crystal & theory & remark & Ec(In0.625Ga0.375As) - Ec(Zn0.6875Mg0.3125S0.625Te0.375) [eV] \\
\hline
Zn0.6875Mg0.3125S0.625Te0.375/Ga0.375In0.625As, (001) orientation, at the in-plane lattice constant of AlAs0.5625Sb0.4375 & ML-HSE06 + spin-orbit coupling & this method failed a lab check & -0.96 \\